Estimated by a model fitted to DFT

[ML-estimated r2SCAN+rVV10] K(111) grown on VIr₃(100): ideal work of separation (W_sep) = 1.46 J m-2
[ML-estimated r2SCAN+rVV10] I4/m Nb4N5(100) on P63mc CdS(10-10) (remark: this method failed a lab check: work of separation): ideal work of separation (W_sep) = 1.4 J m-2
[ML-estimated r2SCAN+rVV10] B-terminated aluminium diboride-type ScB₂(0001)–Ir(001) interface (remark: this method has passed no lab check, and failed one on pairs that react): separation work = 5.89 J m-2
[ML-estimated r2SCAN+rVV10] Cu₂GeTe₃(010) grown on AuSn₄(001): ideal work of separation (W_sep) = 0.6 J m-2
[ML-estimated r2SCAN+rVV10] P63/mmc Re(10-10) on Pnma MoGe2(001): ideal work of separation (W_sep) = 4.23 J m-2
[ML-estimated r2SCAN+rVV10] Fd-3m NdPt2(100) on I41md NbP(001): ideal work of separation (W_sep) = 3.67 J m-2
[ML-estimated r2SCAN+rVV10] β-NaFeO2-type LiGaO₂(010)–CoAl(110) interface (remark: this method failed a lab check: a work of adhesion's change between two substrates): separation work = 1.75 J m-2
[ML-estimated r2SCAN+rVV10] Pnma MoGe2(101) on R3m GeTe(11-20) (remark: this method failed a lab check: work of separation): ideal work of separation (W_sep) = 1.49 J m-2
[ML-estimated r2SCAN+rVV10] MoP(0001) grown on TaSb₂(10-1): ideal work of separation (W_sep) = 2.74 J m-2
[ML-estimated r2SCAN+rVV10] TiH₂(101) grown on Li₂Te(111) (remark: this method failed a lab check: work of separation): ideal work of separation (W_sep) = 0.45 J m-2
[ML-estimated r2SCAN+rVV10] Pd(110) grown on wurtzite CuI(10-10) (remark: this method failed a lab check: work of separation): ideal work of separation (W_sep) = 1.82 J m-2
[ML-estimated r2SCAN+rVV10] P4/mbm Mo3B2(100) on Fm-3m SnF3(100) (remark: this method failed a lab check: work of separation): ideal work of separation (W_sep) = 2.58 J m-2
[ML-estimated r2SCAN+rVV10] MoP(10-10) grown on HfS₂(0001) (remark: this method failed a lab check: work of separation): ideal work of separation (W_sep) = 0.41 J m-2
[ML-estimated r2SCAN+rVV10] Rh(110) grown on NdMg₂(111): ideal work of separation (W_sep) = 4.28 J m-2
[ML-estimated r2SCAN+rVV10] YNiSb(110) grown on RbSmS₂(10-14): ideal work of separation (W_sep) = 0.99 J m-2
[ML-estimated r2SCAN+rVV10] TiAlN₂(001) [rock salt (100)] grown on Sc₂C(0001): ideal work of separation (W_sep) = 2.4 J m-2
[ML-estimated r2SCAN+rVV10] α-MoB-type WB(110)–Ag(111) interface (remark: this method has passed no lab check, and failed one on pairs that react): separation work = 2.2 J m-2
[ML-estimated r2SCAN+rVV10] Pnma Pt2Ge3(100) on Fm-3m SrF2(111) (remark: this method failed a lab check: work of separation): ideal work of separation (W_sep) = 0.44 J m-2
[ML-estimated r2SCAN+rVV10] Nd₂O₂Te(103) grown on cubic ZrO₂(110): ideal work of separation (W_sep) = 1.32 J m-2
[ML-estimated r2SCAN+rVV10] P63/mmc Hf3Al3C5(0001) on Pm-3m NbIr3(100): ideal work of separation (W_sep) = 4.93 J m-2
[ML-estimated r2SCAN+rVV10] fcc Co(100) grown on RbDyS₂(11-20) (remark: this method failed a lab check: work of separation): ideal work of separation (W_sep) = 1.5 J m-2
[ML-estimated r2SCAN+rVV10] TiO₂(110) (brookite type)–La(001) interface (remark: this method failed a lab check: a work of adhesion's change between two substrates): separation work = 2.22 J m-2
[ML-estimated r2SCAN+rVV10] W₂B(001) grown on ScRh₃(100): ideal work of separation (W_sep) = 6.56 J m-2
[ML-estimated r2SCAN+rVV10] Pd₂B(010) grown on InS(010) (remark: this method failed a lab check: work of separation): ideal work of separation (W_sep) = 1.72 J m-2